Estimates, from a fitted model

Each compound, then its ML-estimated mean atomic volume [Å³]
InYO<sub>2</sub> (indium yttrium oxide) 16.41
Ba<sub>3</sub>Hf<sub>0.75</sub>Zr<sub>0.25</sub>Ti<sub>2</sub>O<sub>9</sub> 13.49
PrCrO<sub>4</sub>F 14.63
Ba<sub>2</sub>H<sub>6</sub>P 16.14
Sr<sub>0.49</sub>Hg<sub>0.51</sub>S (strontium mercury sulfide) 25.9
ZnCoP1.97N0.03O7 11.03
Sc<sub>6</sub>CoSb<sub>2</sub> (scandium cobalt antimonide) 21.7
Ca0.8Mn0.2H4CSeO 12.13
InReF6 16.04
H4PbBr3N (Pnma) 18.77
Ag2EuCl4 25.0
Nd<sub>2</sub>Si<sub>3</sub>Te<sub>3</sub>N<sub>4</sub> 20.2
Ba<sub>2</sub>MgMnIF<sub>7</sub> (P2<sub>1</sub>/m, monoclinic) 17.38
Cs3Bi2Br6Cl3 36.9
RbInSiO<sub>4</sub> 15.27
KGeI<sub>3</sub> 40.4
SmV<sub>2</sub>ClO<sub>9</sub> (Pbcm, orthorhombic) 14.71
Eu<sub>3</sub>VSnO<sub>9</sub> (europium vanadium tin oxide) 12.87
In<sub>4</sub>SnPb<sub>4</sub>S<sub>12</sub> (indium tin lead sulfide) 23.6
Pb<sub>2</sub>CoSi<sub>2</sub>O<sub>7</sub> (P-42<sub>1</sub>m, tetragonal) 14.04
Ni<sub>4</sub>Pd intermetallic 11.76
Na8Al2O7 13.40
Hf2Al0.97Rh0.03C 16.28
K2SrH4 20.3
SiH<sub>6</sub>Ba<sub>2</sub>BBr<sub>3</sub>O 18.23
Ti5In2P2 16.72
Ba7In6Co2O19 15.00
NiZn(FeSe<sub>2</sub>)<sub>4</sub> 18.90
Ga<sub>3</sub>N<sub>6</sub>NaZn<sub>4</sub> 11.80
V<sub>4</sub>In<sub>2</sub>C<sub>6</sub>BrO<sub>14</sub> 14.75
Ba<sub>5</sub>Ni<sub>3</sub> intermetallic (I4/mcm, tetragonal) 37.5
SrIr intermetallic 26.7